Surrogate-model predictions

compound & method & remark & result \\
\hline
film of PtSe$_2$(0001) on TbTe(100) & ML-predicted r2SCAN+rVV10 & - & work of separation per unit area 0.85 J/m^2 \\
film of Ca$_3$WO$_6$(001) on Rb$_2$HgO$_2$(001) & ML-predicted r2SCAN+rVV10 & - & work of separation per unit area 0.97 J/m^2 \\
film of Sc$_3$InN(100) on ZnP$_2$(001) & ML-predicted r2SCAN+rVV10 & this method failed a lab check: work of separation & work of separation per unit area 1.73 J/m^2 \\
film of TaMoN(001) on MoB$_2$(10$\bar{1}$4) & ML-predicted r2SCAN+rVV10 & - & work of separation per unit area 2.45 J/m^2 \\
Fd-3m NdMg2(100) on P42/mnm RuO2(110) & ML-predicted r2SCAN+rVV10 & - & work of separation per unit area 4.8 J/m^2 \\
film of Mo(110) on FePt(001) & ML-predicted r2SCAN+rVV10 & - & work of separation per unit area 5.35 J/m^2 \\
film of TaNi$_3$(001) on Hf$_3$Ge$_2$(111) & ML-predicted r2SCAN+rVV10 & - & work of separation per unit area 4.09 J/m^2 \\
P63/mmc Pr(0001) on Pm-3m Ti3AlN(111) & ML-predicted r2SCAN+rVV10 & - & work of separation per unit area 2.64 J/m^2 \\
film of Be(10$\bar{1}$1) on La$_3$TaO$_7$(110) & ML-predicted r2SCAN+rVV10 & this method failed a lab check: work of separation & work of separation per unit area 1.76 J/m^2 \\
film of V$_3$B$_4$(001) on ZrAl$_3$(101) & ML-predicted r2SCAN+rVV10 & - & work of separation per unit area 4.01 J/m^2 \\
P63/mmc Ru(0001) on I41/amd Sn(100) & ML-predicted r2SCAN+rVV10 & - & work of separation per unit area 3.04 J/m^2 \\
Pnma TiB(101) on R-3m Bi2Te3(0001) & ML-predicted r2SCAN+rVV10 & this method failed a lab check: work of separation & work of separation per unit area 2.6 J/m^2 \\
film of TiTe$_2$(0001) on PrB$_6$(111) & ML-predicted r2SCAN+rVV10 & - & work of separation per unit area 0.51 J/m^2 \\
film of La$_2$BiO$_2$(103) on TaN(11$\bar{2}$0) (P$\bar{6}$2m) & ML-predicted r2SCAN+rVV10 & - & work of separation per unit area 1.45 J/m^2 \\
R-3m B13C2(0001) on P4/mmm CuAu(001) & ML-predicted r2SCAN+rVV10 & - & work of separation per unit area 3.39 J/m^2 \\
film of NbSb$_2$(20$\bar{1}$) on Bi$_2$Ir$_2$O$_7$(100) & ML-predicted r2SCAN+rVV10 & - & work of separation per unit area 1.41 J/m^2 \\
R-3m LiPb(10-11) on Pnma YF3(010) & ML-predicted r2SCAN+rVV10 & this method failed a lab check: work of separation & work of separation per unit area 0.67 J/m^2 \\
film of Cu$_3$Sn(001) on BaPdS$_2$(110) & ML-predicted r2SCAN+rVV10 & this method failed a lab check: work of separation & work of separation per unit area 0.86 J/m^2 \\
Fm-3m Pt(111) on P-3m1 Sm2O2Se(01-11) & ML-predicted r2SCAN+rVV10 & this method failed a lab check: work of separation & work of separation per unit area 1.52 J/m^2 \\
P63/mmc InSe(0001) on P63/mmc MnTe(0001) & ML-predicted r2SCAN+rVV10 & - & work of separation per unit area 0.28 J/m^2 \\
Pb(001) on TaN-ended Ta2N(−12−11) (ε-Fe2N structure) & ML-predicted r2SCAN+rVV10 & this method has passed no lab check, and failed one on pairs that react & interface separation energy 1.83 J/m^2 \\
film of SiO$_2$(100) (P4$_1$2$_1$2) on CdP$_2$(010) & ML-predicted r2SCAN+rVV10 & - & work of separation per unit area 1.08 J/m^2 \\
film of YB$_2$(11$\bar{2}$0) on LaGaO$_3$(100) & ML-predicted r2SCAN+rVV10 & this method failed a lab check: work of separation & work of separation per unit area 3.02 J/m^2 \\
Ir(111) on top of Ti-terminated Mn5Si3-structured Ti$_5$Si$_3$(0001) & ML-predicted r2SCAN+rVV10 & this method has passed no lab check, and failed one on pairs that react & interface separation energy 4.99 J/m^2 \\